Estimates for ideal, clean interfaces

We ran ML-r2SCAN+rVV10 on Rh (111) deposited on In2O3 (11−20) (corundum structure) (remark: this method failed a lab check: a work of adhesion's change between two substrates) and found that its work of separation W_sep is 1.8 J/m².
When Li (110) deposited on NiSi (111) (MnP type) is calculated with ML-r2SCAN+rVV10 (remark: this method has passed no lab check, and failed one on pairs that react), the work of separation W_sep is 2.2 J/m².